Approximate values from a learned model for materials that may not exist (not first-principles results):

InGaRh2S6 (Pmc21) was studied in ML-r2SCAN, where its amorphous limit of the lattice thermal conductivity equals 0.730 W/m-K. C14H18N12S8Zn (P-1) was studied in ML-r²SCAN+rVV10 shifted to the HSE06 gap, where its 589 nm birefringence equals 0.31.